# Output of a DFT surrogate for possibly hypothetical materials

- Ru2SiC (P63/mmc): ML-DFT (r2SCAN) interconnect figure of merit ρλ 12.2 ×10⁻¹⁶ Ω m²
- F14RhPt (Cmmm, no. 65): ML-DFT (r2SCAN) interconnect figure of merit ρλ 108 ×10⁻¹⁶ Ω m²
- Sr2NiCoCd6 (R-3m, no. 166): ML-DFT (r2SCAN) interconnect figure of merit ρλ 31.5 ×10⁻¹⁶ Ω m²
- LaEr4Mn6Fe26Cu (Pmma, no. 51): ML-DFT (r2SCAN) interconnect figure of merit ρλ 22.5 ×10⁻¹⁶ Ω m²
- Hf21Zr14Co10As10 (P31m, no. 157): ML-DFT (r2SCAN) interconnect figure of merit ρλ 30.9 ×10⁻¹⁶ Ω m²
- Ir2Au (I4/mcm, no. 140): ML-DFT (r2SCAN) interconnect figure of merit ρλ 7.3 ×10⁻¹⁶ Ω m²
- Pd8Cu3 (C2/m): ML-DFT (r2SCAN) interconnect figure of merit ρλ 10.6 ×10⁻¹⁶ Ω m²
- YCo2P2 (P4/nmm, no. 129): ML-DFT (r2SCAN) interconnect figure of merit ρλ 14.5 ×10⁻¹⁶ Ω m²